Neural-network predictions for known or invented materials (not calculations).

MnC6Te (Amm2) was studied in ML-hybrid DFT (HSE06), where its predicted band gap Eg equals 0.00 eV.
Within an ML model of a dielectric-dependent hybrid+SOC, SrZr0.25Hf0.75O3/LaAl0.25Sc0.75O3 on PbHf0.25Ti0.75O3(001) (remark: this method failed a lab check) is found to have a barrier height for electrons going from SrZr0.25Hf0.75O3 to LaAl0.25Sc0.75O3 of 0.58 eV.
Within ML-r²SCAN with HSE06 band edges, a Zr3Co/4H-SiC(0001) Schottky junction (remark: this method failed a lab check) is found to have an electron Schottky barrier of 0.95 eV.
Within ML-r²SCAN+rVV10, NpAg2K2Se4 (C2/m) is found to have a predicted band gap Eg of 0.68 eV.
Within ML-hybrid DFT (HSE06), the WSiF6 (0001) surface (R-3) (from the bulk band edges) is found to have an ionization potential (IP) of 6.66 eV.
Within ML-hybrid DFT (HSE06), the MoMgCa2O6 (0 0 1) surface (P21/c) (from the bulk band edges) is found to have an ionization potential (IP) of 6.25 eV.
Within ML-DFT (r2SCAN), Ca3Si2As4 (C2/c) is found to have a conduction-band effective mass of 0.42 m_0.
Within ML-RPBE, the RhSr2C2 (10-13) surface (P-3m1) is found to have an adsorption energy of atomic carbon at the GGA-RPBE level of 3.03 eV.
The (010) surface of Ca2Rh2Ga3Sn (Cm) was studied in ML-DFT (r2SCAN), where its workfunction equals 3.81 eV.
Within ML-r²SCAN+U, Pt8Sr7RaO24 (P3) is found to have an E_form of -1.79 eV/atom.
Zn(0001) on Ti-ended PbTiO3(100) (tetragonal perovskite structure) was studied in ML-r²SCAN+rVV10 with HSE06 band edges, where its electron Schottky barrier equals 0.76 eV.
Within ML-r²SCAN+rVV10, Ba0.55Hf0.45O1.45 glass (remark: a learned potential made the glass) is found to have a Young's modulus E of 61 GPa.
PuMg4S6 (Cc) was studied in ML-hybrid DFT (HSE06), where its predicted band gap Eg equals 1.84 eV.
Within ML-r²SCAN+rVV10 with HSE06 band edges, the Fd-3m SrPd2(110)/Pnma GdAlO3(100) contact (remark: this method failed a lab check; 4f levels left out) is found to have an electron Schottky barrier of 2.91 eV.
Within ML-r²SCAN+rVV10 with HSE06 band edges, Cmcm Ca3VN3(001) on Fd-3m ZnGa2O4(110) is found to have a barrier height for holes going from Ca3VN3 to ZnGa2O4 of 2.98 eV.
Within an ML model of a learned potential, Se-Ga-S glass (40 at.% Ga and 10 at.% S, balance Se) is found to have a mass per unit volume of 4.30 g/cm³.
CaSnC (P21/c) was studied in ML-DFT (r2SCAN), where its predicted band gap Eg equals 0.00 eV.
Within ML-DFT (r2SCAN), the TiTeAs2Pb9O15 (0 1 1) surface (P21/c) is found to have an ionization potential (IP) of 5.06 eV.
CaIn2GeO6 (R3) was studied in ML-DFT (r2SCAN), where its εs equals 12.3.
Within ML-DFT (r2SCAN), Al6Ca2O11 (Pnnm) is found to have an electronic contribution to the dielectric constant from r2SCAN of 2.89.
Within ML-DFT (r2SCAN), Pt4NiCuGa19YYb6 (C2) is found to have a predicted band gap Eg of 0.00 eV.
silicon tantalum yttrium oxynitride glass (Ta/(Si+Ta+Y) = 0.22, Y/(Si+Ta+Y) = 0.07, N/(N+O) = 0.3) was studied in ML-DFT (r2SCAN) (remark: a learned potential made the glass), where its predicted energy gap including band tails equals 2.59 eV.
Sb3O7F (Ibam) was studied in ML-DFT (r2SCAN), where its electronic contribution to the dielectric constant from r2SCAN equals 4.13.
V3O5 (P-1) was studied in ML-r²SCAN+U, where its elastic shear modulus equals 91 GPa.
AgAl2Fr3B2O8 (P42/nnm) was studied in ML-DFT (r2SCAN), where its conduction-band effective mass equals 0.52 m_0.
The (110) surface of Al2TeO6 (Pnnm) (from the bulk band edges) was studied in ML-hybrid DFT (HSE06), where its ionization potential (IP) equals 9.90 eV.
Within ML-DFT (r2SCAN), 33.3La2O3-49.3ZrO2-17.3TeO2 glass (mol%) (remark: a learned potential made the glass) is found to have a zero-frequency dielectric constant of 22.8.
Within ML-r²SCAN+rVV10, Pt4NdNa (F-43m) is found to have an E_form of -0.88 eV/atom.
Within ML-DFT (r2SCAN), the a-SiO2/a-HfO2 interface with La–Na oxide interlayer (cation ratio 50:50) (remark: a learned potential made the glass; this method failed a lab check; the HfO2 is largely crystalline) is found to have a threshold voltage shift of -1.200 V.
Within ML-HSE06+SOC, the interface of GaAs with GaSb0.0625As0.9375 grown on In0.375Al0.625As(001) (remark: this method failed a lab check) is found to have a barrier height for holes going from GaAs to GaAs0.9375Sb0.0625 of -0.05 eV.
A neutral vacant cerium site in Rh3Ce2Sb5 (Cmc21) (Ce-rich) was studied in ML-DFT-PBEsol, where its defect formation energy equals 3.57 eV.
the IrCaO3 (0 1 0) surface (Pnma) was studied in ML-RPBE, where its adsorption energy of atomic carbon at the GGA-RPBE level equals 2.97 eV.